Properties predicted by machine learning for known or invented materials (not first-principles results).

We ran ML-r2SCAN meta-GGA on Eu2ReC2 [Pnma] and found that its enthalpy of formation is -0.28 eV atom⁻¹. When Tl2SrTe2 [R-3m] is calculated with ML-r2SCAN+rVV10, the hole mass is 0.293 mₑ. We ran ML-r2SCAN+rVV10 on a (111) slab of Ag₂CdP₂S₆ [No. 15] and found that its specific surface energy is 0.37 J m-2. When Ti₂Nb₂AlVBi₂ [No. 195] is calculated with ML-r2SCAN meta-GGA, the ħω_p is 1.73 eV. When a (011) slab of Zn₂SiTe₄ [No. 62] is calculated with ML-r2SCAN+rVV10, the ionisation energy is 5.34 eV. When the AlAs/Al₀.₁₈₇₅Ga₀.₈₁₂₅As₀.₉₃₇₅Sb₀.₀₆₂₅ heterojunction on AlAs₀.₈₇₅Sb₀.₁₂₅(001) is calculated with ML-HSE06 with spin–orbit coupling (remark: this method failed a lab check), the CBM of Al₀.₁₈₇₅Ga₀.₈₁₂₅As₀.₉₃₇₅Sb₀.₀₆₂₅ relative to AlAs is -0.08 eV. We ran ML-r2SCAN meta-GGA on Cs2PbO3 [Cmc21] and found that its static dielectric constant ε0 is 10.9. When a (123) slab of Y₃CSe₂ [No. 71] is calculated with ML-r2SCAN meta-GGA, the specific surface energy is 0.70 J m-2. When a zinc-site vacancy in LiZn₈Be₆AlS₁₆ [No. 1] (at the defect's most favorable μ limit) is calculated with ML-r2SCAN+rVV10 with HSE06 band edges (remark: further charges may be stable), the midgap formation energy is 0.48 eV. We ran ML-r2SCAN+rVV10 on SrAlSe₃ [No. 14] and found that its hole mass is 1.63 mₑ. When non-crystalline 53.1SnO₂–23.5In₂O₃–23.5GeO₂ (mol%) is calculated with ML-r2SCAN meta-GGA (remark: a learned potential made the glass), the static k value is 14.2. When the 1L-PdS₂/ZrSiTe interface is calculated with ML-r2SCAN+rVV10 with HSE06 band edges (remark: this method failed a lab check), the φBn is 0.93 eV. We ran ML-r2SCAN meta-GGA on a (310) slab of Na₂AsS₃ [No. 12] and found that its specific surface energy is 0.24 J m-2. We ran ML-HSE06 hybrid DFT on Pt₃₀Be₈GeTcSe₄₀ [No. 1] and found that its estimated energy gap is 0.77 eV. We ran ML-r2SCAN meta-GGA on Ga2Te3 [I41md] and found that its ε∞ (r2SCAN) is 7.06. When Li7BiGa4O12 [Pmn21] is calculated with ML-HSE06 hybrid DFT, the estimated energy gap is 3.19 eV. We ran ML-r2SCAN with HSE06 band edges on a CrP₂/Ge (110) stack (remark: this method failed a lab check) and found that its φBn is 0.51 eV. When trigonal Ti₆O (0001) on top of α-Li₂O (111) is calculated with ML-r2SCAN+rVV10 (remark: this method failed a lab check), the interface separation energy is 0.96 J m-2. We ran ML-r2SCAN meta-GGA on CsLuCr₂O₈ [No. 164] and found that its hole mass is 4.1 mₑ. When amorphous Si85Sr10Y5 oxynitride with 37% N is calculated with ML-r2SCAN meta-GGA (remark: a learned potential made the glass), the E_form is -2.23 eV atom⁻¹. When a SrVO₃/GaSb (001) stack is calculated with ML-r2SCAN meta-GGA, the interfacial energy γ is -0.40 J m-2. When KInSb₄ [No. 5] (temperature: 300 K) is calculated with ML-r2SCAN+rVV10, the κ_lat without phonon-isotope scattering is 1.01 W/m·K. When non-crystalline 61.2SiO₂–29.5TiO₂–9.3Sc₂O₃ (mol%) is calculated with an ML model of a learned potential, the density is 2.80 g cm⁻³. When the (110) surface of Sc4FePd3 [P4/mmm] is calculated with ML-r2SCAN meta-GGA, the specific surface energy is 1.38 J m-2. When a (103) slab of Y₂CuAl₈ [No. 123] is calculated with ML-DFT (PBEsol), the E_vac − EF is 4.10 eV. When bilayer GeH is calculated with ML-r2SCAN+rVV10 (remark: this method failed a lab check), the separation work is 0.219 J m-2. We ran ML-r2SCAN meta-GGA on Dy₂Pd₂In [No. 127] and found that its enthalpy of formation is -0.96 eV atom⁻¹. We ran ML-HSE06 hybrid DFT on LaPtNbO₆ [No. 216] and found that its electronic part of the relative permittivity (εel) is 5.68. We ran ML-r2SCAN meta-GGA on CaV₄B₆ [No. 65] and found that its estimated energy gap is 0.00 eV. We ran ML-HSE06 hybrid DFT on Ni₇Ga₂O₁₀ [No. 11] and found that its electronic part of the relative permittivity (εel) is 4.51. We ran ML-r2SCAN meta-GGA on a (110) slab of Zr₂Fe₃Pd₃ [No. 221] and found that its E_vac − EF is 4.05 eV. When amorphous Si41Al35Y24 oxide is calculated with an ML model of a learned potential, the density is 3.21 g cm⁻³.